These notes report only estimates from a machine-learned model of what the named methods would give, not calculations or measurements. Some random noise has been added.

Note that the ML-r2SCAN+rVV10 relaxed separation work (lower of the values for leaving the impurity on the film or on the substrate) for the Pt3Sn(111)/O-ended PdCoO2(0001) (delafossite structure) boundary decorated with 4.5 atoms/nm² of F (remark: this method has passed no lab check, and failed one on pairs that react) is 1.27 J/m².
ML-r2SCAN | a single Be atom replacing Si sitting between the amorphous ErLaO3 film and the Si(001) surface (remark: an idealized interface; a learned potential made the glass) | interface segregation energy | -0.6 eV
The ML-HSE06 number for the neutral-state binding energy of a defect pair in ZnSe with the Sb_Se substitutional defect next to the Nb interstitial is about 2.9 eV.
System: the Fe(110)/Co-ended FeSi-type CoSi(111) stack with 1.4e15 atoms/cm² of Mn between the layers (remark: this method has passed no lab check, and failed one on pairs that react); functional: ML-r2SCAN+rVV10; relaxed interfacial work of separation: 3.7 J/m2.
In this work, the work of separation after relaxation for Cd(0001)/B-ended Ta2B(001) (CuAl2 structure) with Cr at a dose of 6.0e14 cm^-2 between film and substrate (remark: not checked against measurements) at the ML-r2SCAN level is about 2.13 J/m².
For a single S interstitial placed at the VH2 (relaxed from COD 1538936)-on-Si(001) interface (remark: an idealized interface), ML-r2SCAN gives the best-site segregation energy as -3.0 eV.
Density functional theory with ML-r2SCAN puts the dopant segregation energy (positive if the dopant prefers the semiconductor interior to every interface site) for an interstitial Ta atom at the interface of Si(001) with an overlayer of alpha-FeSi2 (tetragonal) (remark: an idealized interface) at about -2.0 eV.
ML-r2SCAN predicts the segregation energy per atom (most stable interface position minus a position inside the semiconductor) for Zn occupying one Si site sitting between the Pd3B film and the Si(001) surface (remark: an idealized interface) to be -1.8 eV.
